Surrogate-model predictions

Mg on Mo's site next to W on Mo's site in 2H-MoS2 was studied in surrogate HSE06, where its pair binding energy at total charge -2 equals -0.05 eV. Within surrogate HSE06, a complex of Al substituting for Si and Y substituting for Si in α-quartz SiO2 is found to have a pair binding energy at total charge +2 of 1.41 eV. The V_O-F_i pair in β-Ga2O3 (C2/m) was studied in surrogate HSE06, where its binding energy (positive if they attract) (Fermi level at the host's own trapped hole's level) equals 0.66 eV. The Be_Si-K_i pair in ZrSiO4 (I41/amd) was studied in estimated HSE06 (remark: shallow levels aren't counted), where its +1/0 level below the conduction band minimum equals 5.29 eV. C on the P sublattice directly beside the In_Ga substitutional defect in zinc-blende GaP (F-43m) was studied in ML-predicted HSE06, where its E_B (neutral) equals 0.09 eV. Within estimated HSE06, the Sr_In-V_In pair, q = -4 in In2O3 (Ia-3) (bixbyite) is found to have an energy barrier for diffusion (excluding formation) of 2.31 eV. Within ML-estimated HSE06, the nearest-neighbour configuration of one Zn atom in place of a host B atom and one Mn atom in place of a host B atom in cubic BN (remark: shallow levels aren't counted) is found to have a position of the -1/-2 level above the VBM of 4.05 eV. The Ca-on-Zn substitution immediately neighbouring one F atom in an interstitial position in InGaZnO4 (P2/m) (an ordered alloy) was studied in estimated HSE06, where its charge-conserving binding energy for Ca_Zn(0) + F_i(+1) → Ca_Zn–F_i(+1) equals 0.54 eV. Migration of the vanadium interstitial in SiC (F-43m, No. 216) (3C, q=+4) was studied in surrogate r2SCAN meta-GGA, where its migration barrier equals 2.88 eV. Within ML-predicted HSE06, W on the Ga sublattice and Ag substituting for Ga side by side in alpha-GaN (remark: shallow levels aren't counted) is found to have a transition level above valence band (+1/0) of 1.87 eV. Within surrogate HSE06, Fe on Al's site next to O on N's site in wurtzite AlN is found to have a binding energy when E_F lies at the conduction band's bottom of 0.65 eV. Fe(i) with charge +1 in HfO2 (P21/c) (monoclinic) was studied in ML-r2SCAN, where its migration enthalpy equals 2.91 eV. Within ML-estimated r2SCAN meta-GGA, migration of the vanadium interstitial in GaAs (q=0) is found to have a migration barrier of 1.13 eV. Within ML-predicted HSE06, a Te_Se substitution beside Lu at a W site in 2H-WSe2 is found to have a binding energy (positive if they attract) (Fermi level at the conduction band's bottom) of -0.02 eV. The 1NN complex of Ga substituting for Cd with Se occupying one Te site in zinc-blende CdTe was studied in estimated HSE06, where its neutral binding energy equals 0.02 eV. Migration of interstitial Zr in LaAlO3 (R-3c) (rhombohedral, charge +4) was studied in estimated r2SCAN, where its migration enthalpy equals 2.89 eV.